Properties predicted by machine learning for known or invented materials (not first-principles results).

With ML-r²SCAN, we obtain for Sr2LaGa (P21/m) a λ × ρ0 of 87 ×10⁻¹⁶ Ω m².
Calculations on Ga2Zn2Ta (No. 12) with ML-r²SCAN yield a λ × ρ0 of 17.0 ×10⁻¹⁶ Ω m².
Calculations on Pt3YAs (No. 107) with ML-r²SCAN yield a λ × ρ0 of 17.9 ×10⁻¹⁶ Ω m².
Calculations on ZnAg2Ba4 (No. 139) with ML-r²SCAN yield a λ × ρ0 of 20.4 ×10⁻¹⁶ Ω m².
With ML-r²SCAN, we obtain for InAu2Sr2Ge3 (No. 8) a λ × ρ0 of 24.4 ×10⁻¹⁶ Ω m².
Calculations on AlWMo (Imma) with ML-r²SCAN yield a λ × ρ0 of 12.1 ×10⁻¹⁶ Ω m².
Calculations on YSrZn (P4/mmm) with ML-r²SCAN yield a λ × ρ0 of 24.3 ×10⁻¹⁶ Ω m².
With ML-r²SCAN, we obtain for NbPd9Hf2 (No. 123) a λ × ρ0 of 28.7 ×10⁻¹⁶ Ω m².
Calculations on Zn2In3P (No. 193) with ML-r²SCAN yield a λ × ρ0 of 14.5 ×10⁻¹⁶ Ω m².
Calculations on ZrAl6Ni3Pt4 (Pn-3m) with ML-r²SCAN yield a λ × ρ0 of 13.6 ×10⁻¹⁶ Ω m².
Calculations on WNb3 (No. 166) with ML-r²SCAN yield a λ × ρ0 of 5.36 ×10⁻¹⁶ Ω m².
Calculations on Ag2Pd5Si (No. 1) with ML-r²SCAN yield a λ × ρ0 of 17.2 ×10⁻¹⁶ Ω m².